A fitted model's guesses for known or invented materials:

tetragonal Y<sub>4</sub>FeCu<sub>3</sub> in P4/mmm, single Cu ↔ Fe site swap, charge: 0
functional: ML-r²SCAN
formation energy of a close antisite pair: -0.09 eV

tetragonal ordered Ba<sub>0.8</sub>Ca<sub>0.2</sub>ZrO<sub>3</sub>(100) in P4/m
functional: ML-r²SCAN
ionization potential (IP): 4.80 eV

BeHfB4 in P6/mmm, (0001) surface
functional: ML-r²SCAN
work function φ: 4.32 eV

amorphous La41Ti38Hf21 oxide
functional: ML-r2SCAN+rVV10
remark: a learned potential made the glass
Young's modulus (Y): 102 GPa

orthorhombic Nb<sub>2</sub>NiB<sub>3</sub> in Fmmm
functional: ML-r²SCAN
bulk elastic modulus: 276 GPa

monoclinic Li<sub>4</sub>Tb<sub>2</sub>Hf<sub>2</sub>Zn<sub>6</sub>Se<sub>2</sub>O<sub>13</sub> in C2/c
functional: ML-HSEsol
remark: without LO-TO splitting
highest Γ-point phonon frequency: 769 cm-1

Au<sub>2</sub>Ga/AlN(0001) stack
functional: ML-r²SCAN
interface energy per unit area: 1.32 J/m2

MgS0.4375Te0.5625/In0.6875Ga0.3125As0.5625Sb0.4375 on InP0.5625Sb0.4375(001)
functional: ML-HSE06 + SOC
remark: this method failed a lab check
E<sub>c</sub>(second layer) - E<sub>c</sub>(first layer): -1.35 eV

trigonal La<sub>2</sub>O<sub>3</sub>(0001) with a cubic TiC(100) overlayer
functional: ML-r2SCAN+rVV10
remark: this method failed a lab check
interface separation energy: 1.16 J/m2

tetragonal Fe<sub>3</sub>PdAl<sub>4</sub> in P4/mmm
functional: ML-r²SCAN
intraband plasma frequency: 2.98 eV

triclinic NaInW<sub>2</sub>O<sub>8</sub>(10-1) in P-1, from the bulk band edges
functional: ML-r²SCAN
ionization potential (IP): 7.91 eV

monoclinic AgCdBiTe<sub>3</sub> in Cm, chromium substitutional on bismuth (Cr<sub>Bi</sub>)
functional: ML-HSE
remark: further charges may be stable
trap level E<sub>t</sub> − E<sub>v</sub> (0/1−): 0.22 eV

orthorhombic K<sub>2</sub>PtSe<sub>2</sub> in Cmc2<sub>1</sub>, vacant selenium site (Va<sub>Se</sub>)
functional: ML-DD-RSH-CAM
remark: further charges may be stable
trap level E<sub>t</sub> − E<sub>v</sub> (0/1−): 2.27 eV

trigonal Bi<sub>2</sub>Mg<sub>4</sub>O<sub>9</sub> in P-3c1, hydrogen at an interstitial site (H<sub>i</sub>)
functional: ML-DD-RSH-CAM
remark: further charges may be stable
trap level E<sub>t</sub> − E<sub>v</sub> (0/1−): 3.95 eV

ErFe4B in P6/mmm
functional: ML-r²SCAN
α<sub>V</sub>/3 at 300 K: 9.2 ×10⁻⁶ K⁻¹

TbAgGa3 in Cm, (110) surface
functional: ML-RPBE
RPBE ΔE<sub>ads</sub>(*H): -0.09 eV